Estimates, from a fitted model

compound | ML-estimated room-temperature thermal conductivity [W/mK]
SrLa2Se3.96S0.04, 1.15
SbOsV, 10.7
RuNa₃Se₃, 1.12
Sr0.92Ca0.08CO3, 1.13
Hg₃Pr₄, 7.6
Tl9InTe6 (I4/mcm), 0.386
Al₀.₉Cu₀.₄₉Se₂.₅₁, 2.38
La₂S₁.₂Se₁.₈, 1.72
Na2FeS2, 2.14
Bi₃LaSe₂O₄, 1.13
Mo₂YKO₈, 3.06
TlFeC2O5, 2.06
trigonal FeSb₂O₆ (P321), 10.9
Mn₂TmAl, 10.3
ErAgTe₂, 0.92
PtCs₂Se₈, 0.69
AlRuO₄, 11.2
CoSn2S4, 1.46
Hg₂Sb₂Sr, 1.04
ZrInNi, 13.2
Mg₂P₃Ge₂As, 10.0
GeMgYb, 2.22
Sr(HO)2, 8.1
Sm6Ni6P17, 4.49
CrGeS₃, 3.58
orthorhombic Er₀.₀₆Dy₁.₉₄S₃ (Pnma), 1.65
YSbSe₂O, 1.65
COBr2, 1.69
LiMnH₂C₃O₇, 2.29
Sr₃Zr₂Te₇, 0.65
MnSi₂, 10.3
Bi₂K₃As₃Se₁₂, 0.57